| compound | symmetry | theory | real part ε1 of the complex permittivity for 633 nm light |
|---|---|---|---|
| Rh₂SiBi | C2 | ML-DFT (r2SCAN) | 5 |